Estimates for ideal, clean interfaces

| Crystal | Method | Remark | Result |
|---|---|---|---|
| interface between Sn(100) and YAlO3(010) (orthorhombic perovskite structure) | surrogate r²SCAN+rVV10 | this method failed a lab check: a work of adhesion's change between two substrates | separation work 1.25 J/m^2 |
| Pnma Ni3B(001)/P4/mcc NbTe4(100) stack | surrogate r²SCAN+rVV10 | - | ideal work of separation (W_sep) 1.71 J/m^2 |
| interface between CuPd(110) and HfO2(100) (polar orthorhombic hafnia structure) | surrogate r²SCAN+rVV10 | this method failed a lab check: a work of adhesion's change between two substrates | separation work 1.27 J/m^2 |
| Pm-3m SrTl(111)/Pm-3m NiAl(110) stack | surrogate r²SCAN+rVV10 | - | ideal work of separation (W_sep) 1.73 J/m^2 |
| P63/mmc AuSn(0001)/F-43m AlP(111)B stack | surrogate r²SCAN+rVV10 | this method failed a lab check: work of separation | ideal work of separation (W_sep) 1.67 J/m^2 |
| P4/mmm SrNb4O6(001)/Pm-3m ZrRu(100) stack | surrogate r²SCAN+rVV10 | - | ideal work of separation (W_sep) 2.3 J/m^2 |
| interface between K(110) and LiYF4(101) (scheelite structure) | surrogate r²SCAN+rVV10 | this method failed a lab check: a work of adhesion's change between two substrates | separation work 0.42 J/m^2 |
| P-31c Ti3O(10-10) on P212121 GeF2(101) | surrogate r²SCAN+rVV10 | this method failed a lab check: work of separation | ideal work of separation (W_sep) 2.8 J/m^2 |
| Fm-3m Cu(110)/P63/mmc AgAlO2(10-10) stack | surrogate r²SCAN+rVV10 | this method failed a lab check: work of separation | ideal work of separation (W_sep) 1.23 J/m^2 |
| F-43m GaSb(100)/F-43m ScNiSb(100) stack | surrogate r²SCAN+rVV10 | - | ideal work of separation (W_sep) 2.29 J/m^2 |
| interface between Pt3Sn(111) and AlPO4(10−12) (berlinite structure) | surrogate r²SCAN+rVV10 | this method failed a lab check: a work of adhesion's change between two substrates | separation work 0.68 J/m^2 |
| Fm-3m Ni(111)/R-3m RbLuO2(0001) stack | surrogate r²SCAN+rVV10 | this method failed a lab check: work of separation | ideal work of separation (W_sep) 0.57 J/m^2 |